Estimates for ideal, clean interfaces

## MgCu2-type ScNi<sub>2</sub>(111) on top of tetragonal FePd(101)
ML-predicted r²SCAN+rVV10 results
interface separation energy: 3.8 J m⁻²

## tetragonal Pd<sub>4</sub>Se(110) on top of β-ThCl<sub>4</sub>(100)
ML-predicted r²SCAN+rVV10 results
remark: this method failed a lab check: work of separation
interface separation energy: 0.8 J m⁻²

## hexagonal Pt<sub>2</sub>Ge(10-11) on top of SiO<sub>2</sub>(001) (I-42d)
ML-predicted r²SCAN+rVV10 results
remark: this method failed a lab check: work of separation
interface separation energy: 1.5 J m⁻²

## CaF2-type NiSi<sub>2</sub>(111) on top of rhombohedral Ti<sub>2</sub>O<sub>3</sub>(11-20)
ML-predicted r²SCAN+rVV10 results
interface separation energy: 1.6 J m⁻²

## Pm-3m AuZn(111) on Fm-3m NbN(100)
ML-predicted r²SCAN+rVV10 results
interface separation energy: 1.6 J m⁻²

## rhombohedral Y<sub>2</sub>C(10-14) on top of calcium ferrite-type SrIn<sub>2</sub>O<sub>4</sub>(001)
ML-predicted r²SCAN+rVV10 results
remark: this method failed a lab check: work of separation
interface separation energy: 1.8 J m⁻²

## CsCl-type PrMg(110) on top of rhombohedral KErTe<sub>2</sub>(10-14)
ML-predicted r²SCAN+rVV10 results
remark: this method failed a lab check: work of separation
interface separation energy: 1 J m⁻²

## hexagonal CuScO<sub>2</sub>(10-10) on top of trigonal MgAl<sub>2</sub>C<sub>2</sub>(0001)
ML-predicted r²SCAN+rVV10 results
interface separation energy: 1.2 J m⁻²

## Pa-3 CoS2(100) on R32 Ni3S2(01-12)
ML-predicted r²SCAN+rVV10 results
interface separation energy: 2 J m⁻²

## body-centered cubic W(110) on top of orthorhombic ZrGeTe<sub>4</sub>(010)
ML-predicted r²SCAN+rVV10 results
remark: this method failed a lab check: work of separation
interface separation energy: 1.8 J m⁻²

## hexagonal close-packed Os(10-10) on top of L12 ThRh<sub>3</sub>(100)
ML-predicted r²SCAN+rVV10 results
interface separation energy: 5.2 J m⁻²

## Fm-3m Th(100) on Fm-3m KBr(110)
ML-predicted r²SCAN+rVV10 results
remark: this method failed a lab check: work of separation
interface separation energy: 0.4 J m⁻²

## cubic LaP(100) on top of cubic TiPtSn(100)
ML-predicted r²SCAN+rVV10 results
interface separation energy: 2.1 J m⁻²

## orthorhombic Pd<sub>3</sub>S(110) on top of cubic Bi<sub>2</sub>Sn<sub>2</sub>O<sub>7</sub>(110)
ML-predicted r²SCAN+rVV10 results
remark: this method failed a lab check: work of separation
interface separation energy: 0.8 J m⁻²

## hexagonal Cd(10-10) on top of face-centered cubic Au(111)
ML-predicted r²SCAN+rVV10 results
interface separation energy: 1.9 J m⁻²

## cubic YZn(110) on top of orthorhombic SrCO<sub>3</sub>(101)
ML-predicted r²SCAN+rVV10 results
remark: this method failed a lab check: work of separation
interface separation energy: 1 J m⁻²

## rhombohedral LiPb(11-20) on top of CrSi2-type NbGe<sub>2</sub>(10-10)
ML-predicted r²SCAN+rVV10 results
interface separation energy: 1.6 J m⁻²

## Cmcm LaRh(010) on I4/mcm Pt3Ge(112)
ML-predicted r²SCAN+rVV10 results
interface separation energy: 2.9 J m⁻²

## Si-terminated Mo<sub>3</sub>Si(110) with a Ce(001) overlayer
ML-predicted r²SCAN+rVV10 results
remark: this method has passed no lab check, and failed one on pairs that react
work of interfacial separation per unit area: 3.2 J m⁻²

## cubic YB<sub>12</sub>(111) on top of orthorhombic Cu<sub>3</sub>Sn(100)
ML-predicted r²SCAN+rVV10 results
interface separation energy: 3.5 J m⁻²

## trigonal SnSe<sub>2</sub>(0001) on top of orthorhombic SrZnO<sub>2</sub>(001)
ML-predicted r²SCAN+rVV10 results
interface separation energy: 0.5 J m⁻²

## MgB-terminated MgB<sub>2</sub>(10−14) with a Pt<sub>3</sub>Sn(111) overlayer
ML-predicted r²SCAN+rVV10 results
remark: this method has passed no lab check, and failed one on pairs that react
work of interfacial separation per unit area: 2.9 J m⁻²

## P-Ti<sub>3</sub>AlC(111) on top of δ-TaNi<sub>3</sub>(100)
ML-predicted r²SCAN+rVV10 results
interface separation energy: 4.6 J m⁻²

## cubic CoGa(110) on top of orthorhombic LaAsTe(001)
ML-predicted r²SCAN+rVV10 results
remark: this method failed a lab check: work of separation
interface separation energy: 1.4 J m⁻²